Values estimated by a neural network for real and hypothetical materials:

Q: What does ML-r2SCAN+rVV10 give for melt-quenched amorphous Al<sub>0.88</sub>Lu<sub>0.12</sub>O<sub>0.6</sub>N<sub>0.6</sub> (remark: a learned potential made the glass)?
A: The formation energy is -2.3 eV/atom.

Task: estimate the ML-GW (G0W0@HSE06) result for tetragonal Cs<sub>2</sub>InRhO<sub>4</sub> (I-4, #82).
Answer: predicted band gap 2.8 eV

Task: estimate the ML-r2SCAN+rVV10 result for monoclinic KCdAuS<sub>2</sub> (P2/c, #13) (remark: without LO-TO splitting).
Answer: highest-frequency Γ mode without LO–TO splitting 344 cm⁻¹

Q: What does ML-r2SCAN+rVV10 give for S8H7BF3Rb (P21)?
A: The bulk modulus is 12 GPa.

Q: What does ML-r2SCAN give for a dilute Sb solute in hexagonal lanthanum metal (P6<sub>3</sub>/mmc, #194)?
A: The dissolution energy from the elemental solute is -2.4 eV.

Q: What does ML-r2SCAN give for a (110)-oriented orthorhombic Yb<sub>2</sub>Ni<sub>3</sub>B<sub>6</sub> surface (Cmmm, #65)?
A: The E<sub>surf</sub> is 2.3 J/m^2.

Q: What does ML-r2SCAN give for melt-quenched amorphous (ZnO)<sub>0.595</sub>(HfO<sub>2</sub>)<sub>0.324</sub>(Ta<sub>2</sub>O<sub>5</sub>)<sub>0.081</sub> (remark: a learned potential made the glass)?
A: The dielectric constant κ (static) is 17.

Task: estimate the ML-r2SCAN+rVV10 with HSE06 band edges result for Cu (001) in contact with SrO (001).
Answer: Schottky barrier height for electrons 2.2 eV

Q: What does ML-HSE06 give for hexagonal rubidium copper trichloride (P6<sub>1</sub>22, #178)?
A: The electronic dielectric constant is 3.0.

Q: What does ML-r2SCAN give for a neutral vacant Mn site (Va<sub>Mn</sub>) in hexagonal CrMn<sub>3</sub>B<sub>8</sub> (P6<sub>3</sub>/mmc, #194) (Mn-rich limit)?
A: The E<sub>form</sub> is 2.5 eV.

Task: estimate the ML-r2SCAN with hybrid band edges result for amorphous Al0.8Mg0.2O1.4 on GaN (remark: a learned potential made the glass; this method failed a lab check).
Answer: electron tunneling barrier 2.3 eV

Q: What does ML-HSE06 give for SrNdAlO4 (I4mm)?
A: The electronic dielectric constant is 3.8.